Estimates, from a fitted model

For each compound: ML-estimated band gap [eV]; ML-estimated shear modulus G [GPa]; ML-estimated highest zone-centre phonon frequency [cm⁻¹]; ML-estimated volume per atom [Å³ per atom]; ML-estimated compression modulus [GPa]
Ru4SrPd2O12 0.10 83 700 11.00 222
ZnOP0.034As0.006 3.33 43.9 620 12.13 138
ZnBaSiSeS3 3.87 20.7 560 25.2 38.6
Ag6HfY2K2Te9 1.02 13.8 200 29.8 31.0
K2MgC2N0.18O5.82 5.55 27.8 1500 12.72 53
Re0.96W0.04STe 0.96 45.2 420 21.3 79
GdNa3Si3O9 6.18 37.1 1000 13.30 74
Au3YbLi6O9 2.26 40.7 690 11.02 87
CdBa2N2 1.17 23.9 570 23.8 49.4
SmZn7O12 3.11 48.8 740 11.60 148
Mg1.2Ba0.8GeSe4 2.42 17.5 350 27.7 32.4
Ca2Mg0.92Zn0.08As2 1.80 31.0 300 25.0 47.7
Cd2Mo0.3W0.7SeO7 3.97 23.1 950 14.24 57
LuCu3Te3 0.28 24.2 190 23.0 53
Pr3GeAsO9 4.54 54 860 13.74 129
K1.92Na0.08CrI5O15 2.59 17.0 860 15.88 27.9